We used a machine-learned model to estimate what the named method would give for every value below; these are not calculations or measurements. Some random noise has been added.

The value we adopt for the ML-estimated HSE attachment energy (one extra neutral interstitial joining a neutral cluster, positive if bound) of the defect in elemental silicon (Si) made by adding an interstitial Ru atom to a monovacancy with four Al substituted in its first shell is 2.4 eV.
With ML-estimated HSE, the association energy (neutral defects, > 0 is attractive) for a Mg-for-Ge substitution paired with a Pt interstitial defect in zinc blende Si$_{0.5}$Ge$_{0.5}$ (F$\bar{4}$3m, compositionally ordered alloy) is 3.5 eV.
Entry for a single O interstitial attached to the vacancy-centred PV cluster in diamond cubic Si (Fd-3m): ML-estimated HSE incremental binding energy (separate cluster and interstitial minus the combined complex, all neutral) = 2.5 eV.
Applied to a nearest-neighbor Co_Ge–Na_Si pair in zinc blende Si₀.₅Ge₀.₅ (ordered alloy), ML-estimated HSE gives the association energy (positive = bound) for neutral pair from neutral constituents as about 1.3 eV.
Going by ML-estimated HSE, the sequential binding energy (energy with which the preformed neutral cluster holds one further neutral interstitial) for a single B interstitial bound to a monovacancy with four In substituted in its first shell in diamond-cubic Ge (Fd-3m) should be 2.5 eV.
Our ML-estimated HSE estimate of the interstitial trapping energy (energy before capture minus energy after, neutral charge states throughout) for the F interstitial held at the dopant-decorated vacancy S3V in elemental silicon is 3.3 eV.
According to ML-estimated HSE, the binding energy of the complex for neutral defects (positive = bound) for a pair made of substitutional Ba on the Si site and substitutional Mn on the Si site in zinc-blende Si$_{0.5}$Ge$_{0.5}$ (ordered alloy) equals about 1.0 eV.
The ML-estimated HSE number for the Eb for neutral pair from neutral constituents (positive if bound) of a nearest-neighbor B_i–La_Si pair in zinc-blende Si0.5Ge0.5 (ordered arrangement of the alloy atoms) is 2.8 eV.
In the ML-estimated HSE description of Fe on Si's site next to interstitial Cu in diamond cubic Si (Fd-3m), the binding energy (positive if they attract) (between neutral defects) is about 2.3 eV.
The ML-estimated HSE value of the binding energy (positive if they attract) (between neutral defects) for a defect pair of Au incorporated on the Si sublattice and Pt incorporated on the Ge sublattice (Au$_\text{Si}$–Pt$_\text{Ge}$) in zinc-blende SiGe (F$\bar{4}$3m, an ordered alloy) is about 0.49 eV.
What does ML-estimated HSE give for the binding energy for neutral defects (positive = bound) of Co on Si's site next to Sb on Si's site in diamond cubic Si (Fd-3m)? 1.54 eV.
When Pd_{Ge}–Cu_{i} in Ge (germanium) is treated with ML-estimated HSE, the Eb (positive means attraction) for neutral pair from neutral constituents is 1.7 eV.
At the ML-estimated HSE level, the attachment energy (one extra neutral interstitial joining a neutral cluster, positive if bound) for diamond cubic Si (Fd-3m) containing a single Cr interstitial attached to the BV complex is about 3.79 eV.
According to ML-estimated HSE, the binding energy of the complex (neutral defects, > 0 is attractive) for the Nb interstitial paired with substitutional In on the Ge site in zinc-blende Si0.5Ge0.5 (compositionally ordered alloy) equals about 1.61 eV.
For Ga on Si's site next to interstitial Nb in diamond cubic Si (Fd-3m), the pair binding energy (neutral pair from neutral constituents, energy cost of separating the pair) expected from ML-estimated HSE is 1.6 eV.
